ML-r²SCAN predicts that amorphous SiO2–HfO2–P2O5 (76.4 mol% SiO2, 18.8 mol% HfO2, 4.7 mol% P2O5) (remark: a learned potential made the glass) has a static relative permittivity of 5.15.

ML-r2SCAN+U and HSE06 gives MnS2O8 (space group C2/m, No. 12) a static relative permittivity of 7.1.

ML-HSE predicts that V_B in BS2 (space group P-1, No. 2) (remark: further charges may be stable) has a (1+/0) donor level above the valence band of 0.38 eV.

ML-r²SCAN predicts that Y2ZnPbO5 (space group C2, No. 5) has an electronic contribution to the dielectric constant from r2SCAN of 4.82.

ML-r²SCAN predicts that the (001) surface of Ce2MgZr5N10 (space group Cm) (from the bulk band edges) has a valence band maximum below the vacuum level of 4.55 eV.

ML-r2SCAN+rVV10 gives the (001) surface of MnSnGe4Pb4Se10 (space group Pnma) an E_surf of 0.36 J m⁻².

ML-r²SCAN gives BeCu2GeSe3S (space group P2_1/c, No. 14) an isotope-pure κph at T = 300 K, averaged over directions (BTE, r2SCAN) of 5.9 W m-1 K-1.

an ML model of the study of adsorption in HSE06+D4 (starting from r2SCAN's structures) predicts that the RuGe2 (111) surface (space group P4/mbm, No. 127) has an E_ads of OH (HSE06+D4) of -0.36 eV.

ML-r²SCAN predicts that a ZrPt3 contact on 6H-SiC(000-1) has an interface energy E_int of 1.21 J m⁻².

ML-r²SCAN predicts that TiFr3OF5 (space group I4mm, No. 107) has a hole mass of 6.1 m_0.

ML-r²SCAN predicts that Be6MnMg2 (space group P4_2/mnm, No. 136) has a Drude plasma energy ħΩ_p of 3.43 eV.

ML-r2SCAN+rVV10 predicts that amorphous Hf69Al17Y14 oxynitride with 36% N (remark: a learned potential made the glass) has a formation energy per atom of -2.92 eV/atom.

ML-r2SCAN with HSE06 band edges predicts that Li_i in ZnCO3 (space group R-3c, No. 167) (growth conditions most conducive to defect formation) (remark: further charges may be stable) has a defect formation energy at mid-gap of 1.84 eV.

ML-r2SCAN+rVV10 with HSE06 band edges gives V_Si in GeSi2P4 (space group I-42m, No. 121) (growth conditions most conducive to defect formation) (remark: further charges may be stable) a defect formation energy at mid-gap of 1.90 eV.

ML-r²SCAN gives Al3PtRh2 (space group P4/mmm, No. 123) a bulk modulus B0 of 211 GPa.

ML-HSE06+SOC gives the interface of InAs1−xPx (x = 0.5) with In0.0625Al0.9375As0.4375Sb0.5625 (substrate: InP0.75Sb0.25(001)) (remark: this method failed a lab check) a ΔEv (InAs0.5P0.5 relative to In0.0625Al0.9375As0.4375Sb0.5625) of -0.21 eV.

ML-r2SCAN+rVV10 predicts that the zirconium silicon telluride/1L-MoS2 contact has an unrelaxed W_sep of 0.29 J m⁻².

ML-r²SCAN predicts that the Tl3V–a-HfO2 interface (remark: a learned potential made the glass) has a rigid work of separation of 0.55 J m⁻².

ML-r²SCAN gives the Ge–W antisite pair in WGe3 (space group P6_3/mmc, No. 194) (charge: 0) a formation energy of a pair of neighbouring anti-site defects of 3.28 eV.

ML-HSE06+SOC gives the interface of MgxZn1−xO (x = 0.1875) with gallium nitride (substrate: ZnO(0001)) (remark: this method failed a lab check) a ΔEc (GaN relative to Mg0.1875Zn0.8125O) of 0.03 eV.

ML-r2SCAN+rVV10 gives Ni3TlS3 (space group R-3, No. 148) an elastic shear modulus of 23.1 GPa.

ML-RPBE predicts that the ZrPb3Na2S6 (11-1) surface (space group C2/m, No. 12) has an adsorption energy of atomic chlorine at the GGA-RPBE level of 0.13 eV.

ML-r2SCANh predicts that Zr3TiO8 (space group P1) has a static relative permittivity of 25.3.

ML-r²SCAN gives Sr2Pt2In3Sn (space group Cm) a bulk modulus B0 of 61 GPa.

ML-r²SCAN gives Sn2Ca2Li2Ge3O13 (space group P-1, No. 2) an electronic contribution to the dielectric constant from r2SCAN of 3.23.

ML-r²SCAN predicts that AlInBeS4 (space group I-4, No. 82) has a formation enthalpy of -1.06 eV/atom.

ML-r2SCAN+rVV10 with HSE06 band edges gives magnesium(0001) deposited on barium magnesium niobate (11-20) (remark: this method failed a lab check) a φBn of 0.13 eV.

ML-r²SCAN gives the Al4Pa2Zr (001) surface (space group I4/mmm, No. 139) an E_vac − EF of 3.28 eV.

ML-HSE predicts that ZnSiGe4N2 (space group P-4m2, No. 115) has an estimated band gap Eg of 0.03 eV.

ML-r2SCAN+rVV10 with HSE06 band edges predicts that gold(111) deposited on barium telluride (100) (remark: this method failed a lab check) has a φBn of 0.81 eV.

ML-HSE gives AlMn4B5O12Te (space group I-4, No. 82) an estimated band gap Eg of 4.64 eV.

ML-r²SCAN gives Rh6Au2Zn (space group P42/mnm) an estimated band gap Eg of 0.00 eV.